Machine-learning estimates, not calculations

bixbyite In2O3 in Ia-3, nearest-neighbor pair of W in place of one In atom and Ca at an In site | surrogate HSE06 | binding energy for all-neutral constituents: 3.34 eV
4H-SiC in P63mc, complex of B in place of one C atom and Bi substituting for C | ML-estimated HSE06 | association energy for B_C(0) + Bi_C(+2) → B_C–Bi_C(+2): 1.08 eV
wurtzite GaN in P63mc, manganese replacing a gallium atom paired with a Nb_Ga substitution | ML-predicted HSE06 | charge-conserving binding energy for Mn_Ga(-1) + Nb_Ga(+1) → Mn_Ga–Nb_Ga(0): 0.88 eV
2H-WS2 in P63/mmc, Na on W's site next to Ta on W's site | estimated HSE06 | Fermi-level-dependent binding energy at the valence band's top: 0.36 eV
tetragonal SrTiO3, substitutional Sc on the Ti sublattice beside a Fe atom occupying a Ti site | ML-estimated HSE06 | energy released by the reaction Fe_Ti(-2) + Sc_Ti(-1) → Fe_Ti–Sc_Ti(-3): -0.23 eV
monoclinic Ga2O3, 1NN complex of Zn at a site normally held by Ga with Cu occupying one Ga site | ML-predicted HSE06 | binding energy of the neutral pair: 0.55 eV
diamond, Al on C's site next to interstitial Cr | ML-predicted HSE06 | charge-conserving binding energy for Al_C(-1) + Cr_i(+1) → Al_C–Cr_i(0): 1.91 eV
monoclinic HfO2, Te at a site normally held by O in the first coordination shell of the I-on-O substitution | ML-predicted HSE06 | binding energy (positive if they attract) (I_O(+1) + Te_O(+2) → I_O–Te_O(+3)): 0.74 eV
hexagonal La2O3, complex of Mg at a La site and substitutional Si on the O sublattice | ML-HSE06 | energy gain upon Mg_La(-1) + Si_O(-2) → Mg_La–Si_O(-3): 0.41 eV
cubic BN, Cu_i defect adjacent to one O atom in place of a host N atom | estimated HSE06 | binding energy (positive if they attract) (O_N(+1) + Cu_i(+1) → O_N–Cu_i(+2)): -1.07 eV
crystalline InGaZnO4, with Ga and Zn ordered in rows, Ga at a site normally held by In with the Ge_Zn substitutional defect as its nearest neighbour | ML-estimated HSE06 | binding energy in the neutral charge state: -0.01 eV
B4 ZnO, Cu_Zn-Nb_Zn complex | ML-estimated HSE06 | binding energy (positive if they attract) (Fermi level at mid-gap): 0.18 eV
Cu2O in Pn-3m, Cr at an interstitial site paired with substitutional Sn on the Cu site at nearest-neighbour distance | ML-estimated HSE06 | binding energy (positive if they attract) (Fermi level at the conduction band's bottom): 0.56 eV
cubic Y2O3 in Ia-3, one Cl atom in place of a host O atom next to the Sn-on-Y substitution | estimated HSE06 | pair binding energy at total charge -2: 1.39 eV
zinc-blende SiGe, Sb on the Si sublattice and S occupying one Si site side by side, an ordered alloy | estimated HSE06 | binding energy of the +1 complex: 0.26 eV
zinc-blende CdTe in F-43m, Cl on Te's site next to Li on Cd's site | estimated HSE06 | binding energy for E_F pinned at mid-gap: 0.66 eV
alpha-Al2O3 in R-3c, As on Al's site next to Se on O's site | surrogate HSE06 | reaction energy gain for As_Al(-2) + Se_O(0) → As_Al–Se_O(-2): 0.9 eV
Hf0.5Zr0.5O2 in hafnia's polar orthorhombic form, with Hf and Zr in alternate (001) planes, F atom occupying an O site next to a Li_i interstitial | ML-HSE06 | neutral-state association energy: 0.53 eV
diamond cubic Si in Fd-3m, single Li interstitial and a single K interstitial side by side | surrogate HSE06 | binding energy for E_F pinned at mid-gap: -0.27 eV
rhombohedral LaAlO3, Ca on the Al site beside Be substituting for La | ML-estimated HSE06 | binding energy of the +2 complex: 1.63 eV
quartz (SiO2) in P3221, first-neighbour pair formed by S on the O sublattice and F at an interstitial site | ML-predicted HSE06 | binding energy for S_O(+1) + F_i(+1) → S_O–F_i(+2): 2.76 eV
germanium, K replacing a Ge atom paired with Sb in place of one Ge atom | ML-HSE06 | binding energy (positive if they attract) (Fermi level at mid-gap): 0.75 eV
MgO in Fm-3m, complex of interstitial N and C occupying one O site at nearest-neighbour separation | ML-HSE06 | energy gain upon C_O(0) + N_i(-1) → C_O–N_i(-1): 1.65 eV
anatase (TiO2), Ge_Ti substitutional defect as a nearest neighbour of C at a site normally held by Ti | ML-estimated HSE06 | binding energy evaluated at the conduction band's bottom: 0.25 eV
2H-MoS2, nearest-neighbour pair of the Ge-on-Mo substitution and interstitial F | ML-HSE06 | equilibrium binding energy at mid-gap: -0.23 eV
wurtzite AlN, interstitial K atom immediately neighbouring Cr at an interstitial site | ML-estimated HSE06 | pair binding energy (Cr_i(0) + K_i(-1) → Cr_i–K_i(-1)): 1.28 eV
rutile GeO2 in P42/mnm, Sr on Ge's site next to interstitial H | ML-estimated HSE06 | binding energy for E_F pinned at the valence band's top: 0.21 eV
zinc-blende GaAs in F-43m, complex of an O_As substitution and substitutional W on the Ga sublattice | ML-HSE06 | charge-neutral pair binding energy: 1.43 eV